# Output of a DFT surrogate (not first-principles results)

formula; space group; functional; estimated band-gap deformation potential dE_g/d ln V [eV]
Hg3Li3O13ReTe3; P-1; ML-r2SCAN; 1.7